A (311)-oriented surface of cubic Zn7Au (Fm-3m) was studied in ML-RPBE, where its adsorption energy of OH by RPBE equals -0.1 eV.
The (0001) surface of Zr2Ga15Fe4 (P3) was studied in ML-RPBE, where its adsorption energy of H by RPBE equals -0.2 eV.
Within an ML model of the study of adsorption in HSE06 (starting from r²SCAN's structures), a (100)-oriented surface of tetragonal BeCaSn2P4 (I-4) is found to have an adsorption energy of O by HSE06 of -1.0 eV.
A (110)-oriented surface of tetragonal BeSnP2 (I-42d) was studied in an ML model of the study of adsorption in HSE06+D4 (starting from r²SCAN's structures), where its adsorption energy of CO by HSE06+D4 equals -0.8 eV.
Within an ML model of the study of adsorption in HSE06+D4 (starting from r²SCAN's structures), a (110)-oriented surface of monoclinic CsNb3O8 (P21/m) is found to have an adsorption energy of H by HSE06+D4 of 0.5 eV.
A (100)-oriented surface of tetragonal ordered Ge0.5Si0.5Se2 (I-4) was studied in ML-RPBE, where its adsorption energy of H by RPBE equals 0.6 eV.
The (131) surface of Sc6SiSe5 (C2/m) was studied in ML-r2SCAN, where its adsorption energy of H2O by r2SCAN equals -0.8 eV.
Within an ML model of the study of adsorption in HSE06+D4 (starting from r²SCAN's structures), a (110)-oriented surface of tetragonal ordered Ti0.5Zr0.5C (P4/mmm) is found to have an adsorption energy of N by HSE06+D4 of -0.5 eV.
The (101) surface of Rh3AgAu6 (P21/m) was studied in ML-r2SCAN, where its adsorption energy of O by r2SCAN equals 1.3 eV.
Within ML-RPBE, a (01-15)-oriented surface of rhombohedral Na3Sb2Se2 (R-3m) is found to have an adsorption energy of O by RPBE of 0.5 eV.
A (01-11)-oriented surface of trigonal Ag2InAlO4 (P3) was studied in an ML model of the study of adsorption in HSE06 (starting from r²SCAN's structures), where its adsorption energy of H2O by HSE06 equals -1.0 eV.
A (100)-oriented surface of monoclinic Ba4SbN (C2/c) was studied in ML-BEEF-vdW, on RPBE's structures, where its adsorption energy of CO by BEEF-vdW equals -1.1 eV.